Estimated by a model fitted to DFT

| crystal | space group | system | functional | binding energy for all-neutral constituents [eV] |
|---|---|---|---|---|
| monoclinic HfO2 | P21/c | Mo on Hf's site next to W on Hf's site | ML-HSE06 | 0.05 |